Machine-learning estimates, not calculations

Crystal & Space group & Case & Method & Remark & Result \\
\hline
monoclinic ZrO$_{2}$ & P2$_{1}$/c, No. 14 & diffusion of interstitial germanium, 2+ charge state & surrogate DFT-r2SCAN & - & migration barrier 2.87 eV \\
3C-SiC & F-43m & B on Si's site next to Cl on C's site & ML-predicted DFT-HSE06 & shallow levels aren't counted & transition level above valence band (+2/+1) 1.91 eV \\
AlAs & - & V$_{As}$-mediated Si$_{As}$ diffusion, neutral charge state & estimated DFT-HSE06 & - & migration barrier 2.59 eV \\
α-Al$_{2}$O$_{3}$ & R$\bar{3}$c, No. 167 & yttrium-zirconium pair (YAl–ZrAl) & ML-DFT-HSE06 & shallow levels aren't counted & transition level above valence band (+1/0) 5.96 eV \\
tetragonal SrTiO$_{3}$ & I4/mcm, No. 140 & zinc-vacancy pair (ZnTi–VTi) & surrogate DFT-HSE06 & shallow levels aren't counted & transition level above valence band (-2/-6) 1.4 eV \\
Ge & - & bismuth-chlorine pair (Bi$_{Ge}$–Cl$_{i}$) & ML-predicted DFT-HSE06 & shallow levels aren't counted & transition level above valence band (+2/+1) 0.33 eV \\
m-HfO$_{2}$ & - & lithium-magnesium pair (LiHf–MgHf) & estimated DFT-HSE06 & - & binding energy (positive if they attract) (Li_Hf(-1) + Mg_Hf(-2) → Li_Hf–Mg_Hf(-3)) 0.41 eV \\
wurtzite ZnO & P63mc & Be on Zn's site next to F on O's site & ML-DFT-HSE06 & - & binding energy (positive if they attract) (Fermi level at the valence band's top) 0.08 eV \\